Wherever a method is named below, the value is a machine-learned estimate of what it would give, not a calculation or measurement. Some random noise has been added.

Q: What is the surrogate HSE06 cumulative binding energy for a monovacancy with two S and two As substituted in its first shell in Ge (remark: all defects neutral)? A: 7.4 eV.
If you need the Eb (neutral defects, energy cost of separating the pair) for substitutional Bi on the O site paired with an Al interstitial defect in cassiterite (tin dioxide), surrogate HSE06 gives about -0.60 eV.
The surrogate HSE06 prediction for the binding energy (energy cost of separating the pair) for neutral defects of the N_Ge-W_Ge complex in zinc-blende SiGe (long-range-ordered alloy) is 1.7 eV.
The surrogate HSE06 attachment energy (one extra neutral interstitial joining a neutral cluster, positive if bound) for the defect in elemental silicon-I made by adding a single Au interstitial to a single Al4V defect is 4.2 eV.
Surrogate HSE06 | a vacant site bordered by one Si in substitutional positions in Ge with the Na_i defect attached | incremental binding energy (separate cluster and interstitial minus the combined complex, all neutral) | 1.65 eV
For a system consisting of a vacancy with three N and one As on neighbouring lattice sites in diamond-cubic germanium (Fd-3m, No. 227) (remark: all defects neutral), the surrogate HSE06 overall binding energy is 6.9 eV.
The E_bind (neutral pair from neutral constituents, isolated defects minus complex) that surrogate HSE06 assigns to the copper interstitial next to the tantalum interstitial (Cuᵢ–Taᵢ) in molybdenite (MoS₂) (#194) is about 0.73 eV.
The surrogate r2SCAN number for the relaxed film-substrate work of separation of an interface holding Cl at a dose of 7.8e14 cm^-2 between tantalum(110) and C-terminated Ti$_3$AlC(111) (remark: not checked against measurements) is 0.5 J/m².
At the surrogate r2SCAN level, the relaxed separation work for the zinc(0001)/aluminum fluoride (01-12) interface after the addition of 13.5 N atoms per square nanometre (remark: not checked against measurements) is 0.2 J/m².
Checked the surrogate r2SCAN interfacial work of separation for Si-terminated cobalt monosilicide (111) covered first with a sheet density of 1.3e15 O atoms per cm² and then with nickel monoaluminide (110) (remark: not checked against measurements) and got 0.9 J/m².
If surrogate r2SCAN is used for one Be atom in place of a host Si atom at an interface site in the copper/silicon(001) stack (remark: an idealized interface), the resulting segregation energy per dopant atom is -1.8 eV.
